{"formula": "Mg2Cu3Zn", "sg": "P63/mmc", "xc": "ML-r2SCAN, quasi-harmonic to first order", "mean linear thermal expansion coefficient at room temperature from r2SCAN [ppm/°C]": 16.6}
{"formula": "1L-MoTe₂ channel with a Ta₀.₉Hf₀.₁O₂.₄₅ dielectric", "xc": "ML-r2SCAN with hybrid band edges", "remark": "a learned potential made the glass; this method failed a lab check", "conduction band discontinuity ΔE_c (positive if higher in the insulator) [eV]": 0.53}
{"formula": "Ga₃Sr₃Ge₂SbO₁₄", "sg": "P321", "case": "Sr diffusion via vacancies, ion charge: 2, path: the easiest", "xc": "ML-HSE06 on a learned potential's paths", "migration barrier [eV]": 1.83}
{"formula": "Cu (001)/MgF₂ (100) (rutile structure) interface", "xc": "ML-r2SCAN+rVV10 with HSE06 band edges", "φ_Bn [eV]": 2.56}
{"formula": "amorphous La73Al12Zr13Ti2 oxide", "xc": "ML-r2SCAN+rVV10", "remark": "a learned potential made the glass", "dens. [g cm⁻³]": 5.85}
{"formula": "Sb(0001) on Hf-ended SrHfO3(010) (orthorhombic perovskite structure)", "xc": "ML-r2SCAN+rVV10 with HSE06 band edges", "φ_Bn [eV]": 3.36}
{"formula": "NbTa5C4", "sg": "C2/m", "case": "(001) surface", "xc": "ML-DFT-PBEsol", "surface energy [J/m2]": 3.26}
{"formula": "AlGa₂As₃", "sg": "I4̄m2", "case": "neutral vacancy on the As sublattice, As-rich", "xc": "ML-r2SCAN+rVV10", "defect formation enthalpy ΔH_f [eV]": 3.99}